{"formula": "NiAgF₆", "sg": "#2", "case": "(112) slab, from the bulk band edges", "xc": "ML-hybrid DFT (HSE06)", "ionization energy [eV]": 10.09}
{"formula": "MnSbTe₂Cl", "sg": "#62", "xc": "ML-DFT (r2SCAN)", "electron effective mass [electron masses]": 0.42}
{"formula": "PtPbBr₆", "sg": "#15", "case": "substitutional Ga impurity at the Pt site (GaPt)", "xc": "an ML model of the study of a defect (r2SCAN+rVV10, against HSE06's band edges)", "remark": "further charges may be stable", "defect's formation energy in mid-gap, under the growth that favours it [eV]": 0.69}
{"formula": "Y2Zn3RuO12", "sg": "P1", "xc": "ML-DFT (r2SCAN)", "electron effective mass [electron masses]": 8.1}
{"formula": "a-Al₀.₉Sn₀.₁O₀.₉₄N₀.₄ on top of Ge", "xc": "ML-r2SCAN with hybrid band edges", "remark": "a learned potential made the glass; this method failed a lab check", "electron barrier [eV]": 1.47}
{"formula": "Tl₂Sc₂₆CaTe₄₂", "sg": "#12", "xc": "ML-r2SCAN+rVV10", "hole mass [m_e]": 1.03}
{"formula": "Zn₆Mn₃Co", "sg": "#116", "case": "(102) slab", "xc": "ML-DFT (r2SCAN)", "surface energy [J/m²]": 1.43}
{"formula": "AuCu3 on InAlP2(001)", "xc": "ML-r2SCAN with HSE06 band edges", "remark": "this method failed a lab check", "electron barrier [eV]": 1.19}
{"formula": "Pa2Te2O11", "sg": "C2/c", "case": "neutral O vacancy, O-rich", "xc": "ML-DFT (r2SCAN)", "formation energy [eV]": 2.10}
{"formula": "single-layer Bi₂Te₃/Zn(10-10)", "xc": "ML-r2SCAN+rVV10 with HSE06 band edges", "remark": "this method failed a lab check", "electron barrier [eV]": -0.64}
{"formula": "Ga-Te-Al glass (43 at.% Te and 14 at.% Al, balance Ga)", "xc": "ML-r2SCAN+rVV10", "remark": "a learned potential made the glass", "density [g/cm³]": 5.13}
{"formula": "SnCu₂Te₂H", "sg": "#9", "case": "(33-1) slab", "xc": "ML-r2SCAN+rVV10", "surface energy [J/m²]": 0.41}